Output of a DFT surrogate (not first-principles results).

Q: What does ML-DFT (r2SCAN) give for lanthanum iron germanide (La₄FeGe₃) (space group Pmm2)?
A: The maximum plasma energy ħω_p is 2.09 eV.

Task: estimate the ML-DFT (r2SCAN) result for the Ti-Mn-Ga compound Ti₅MnGa₂ (space group I4/mmm).
Answer: maximum plasma energy ħω_p 3.09 eV

Task: estimate the ML-DFT (r2SCAN) result for the Sr-Ca-Cu-W compound Sr₂Ca₁₀Cu₃W₂ (space group Cmmm).
Answer: maximum plasma energy ħω_p 2.25 eV

Q: What does ML-DFT (r2SCAN) give for ScRuAsO (space group P4/nmm)?
A: The maximum plasma energy ħω_p is 3.59 eV.